Estimates, from a fitted model

Columns: ML-estimated lattice constant a [Å]; ML-estimated thermal conductivity λ [W/(m K)]; ML-estimated indentation hardness [GPa]; ML-estimated melting point [kelvins]
BaWS3 (Pm-3m): 5.703 2.3 3.28 1618
ZrAlSiN (P4/nmm): 3.373 31 7.4 2055
Co<sub>2</sub>AlGe<sub>2</sub> (P4/mbm): 4.370 42 8.5 1311
Ce<sub>0.89</sub>Eu<sub>0.11</sub>O<sub>1.925</sub> (Fm-3m): 5.984 7.2 8.7 2686
Lu<sub>0.58</sub>Tb<sub>0.42</sub> (P6<sub>3</sub>/mmc): 3.693 10 0.74 1635
Mn<sub>0.37</sub>Al<sub>0.63</sub>Ni<sub>3</sub> (Pm-3m): 3.597 28 3.10 1515
Li<sub>0.9</sub>Ni<sub>0.1</sub> (Im-3m): 7.00 53 0.318 513
YNi12B6 (R-3m): 8.48 25 13.9 1683
Y<sub>4</sub>SnPt (F-43m): 10.32 1.1 3.79 1674
Si2Mo4As6O25 (P-3): 8.23 2.0 4.19 881
BaMn<sub>3</sub>H<sub>6</sub>O<sub>10</sub> (R-3): 6.87 1.8 4.32 935
ScMnIr<sub>4</sub> (F-43m): 7.53 10 7.1 2054
Er<sub>4</sub>Ni<sub>16</sub>Pt<sub>33</sub> (I-43d): 7.19 26 3.96 1769
LiCuC<sub>2</sub> (P4<sub>2</sub>/mmc): 3.773 9 4.17 997
InTe<sub>2</sub> (P-3m1): 4.609 2.9 0.94 870
SrZnFe<sub>4</sub>O<sub>8</sub> (P-31m): 6.48 3.4 5.7 1666